# Approximate values from a learned model for known or invented materials (not simulated directly)

When the (1 1 0) facet of α-Mg2C3 (from the bulk band edges) is calculated with ML-DFT-r2SCAN, the ionization energy is 3.6 eV. When the (101) surface of C5H3N3OS (C2/c) (from the bulk band edges) is calculated with ML-DFT-r2SCAN, the ionization energy is 6.1 eV. We ran ML-DFT-r2SCAN on the (0 1 0) facet of Zn3Sn3Sb6O16 (Pccm) (from the bulk band edges) and found that its ionization energy is 5.3 eV. When the (1 0 -1) facet of calcium fluoride CaF2 (C2/c) (from the bulk band edges) is calculated with ML-DFT-HSE06, the ionization energy is 9.2 eV. We ran ML-DFT-HSE06 on the (1 0 -1) facet of double perovskite Ca3WO6 (from the bulk band edges) and found that its ionization energy is 7.4 eV. We ran ML-DFT-r2SCAN on the (010) surface of Lu2Zn2O5 (Pca21) (from the bulk band edges) and found that its ionization energy is 6.0 eV. We ran ML-DFT-HSE06 on the (1 1 0) facet of barium holmium selenide BaHo2Se4 (P-1) (from the bulk band edges) (remark: 4f levels left out) and found that its ionization energy is 5.4 eV. When the (10-11) facet of Fe2SiO4 (R3m) (from the bulk band edges) is calculated with ML-r2SCAN+U, the ionization energy is 4.6 eV. When the (0 0 1) facet of InAsS (Pnma) (from the bulk band edges) is calculated with ML-r2SCAN+rVV10, the ionization energy is 5.5 eV. When the (1-10) surface of Sn12H10Cl3S2P (P-1) (from the bulk band edges) is calculated with ML-DFT-HSE06, the ionization energy is 5.1 eV. We ran ML-r2SCAN+U on the (1 1 0) facet of manganese lithium oxide MnLiO4 (Cmcm) (from the bulk band edges) and found that its ionization energy is 8.9 eV. We ran ML-r2SCAN+U on the (0 0 1) facet of rubidium lithium cobalt oxide RbLi7Co2O6 (C2/m) (from the bulk band edges) and found that its ionization energy is 2.3 eV. When the (101) surface of BeF2 (C2/m) (from the bulk band edges) is calculated with ML-r2SCAN+rVV10, the ionization energy is 10.6 eV. When the (0 1 1) facet of Fr6Si2OS6 (P21/c) (from the bulk band edges) is calculated with ML-r2SCAN+rVV10, the ionization energy is 3.6 eV. When the (2 0 -1) facet of Hf2O(PO4)2 (C2/m) (from the bulk band edges) is calculated with ML-DFT-r2SCAN, the ionization energy is 8.3 eV. We ran ML-DFT-HSE06 on the (21-30) facet of Bi4As2S3 (P-3m1) (from the bulk band edges) and found that its ionization energy is 5.1 eV.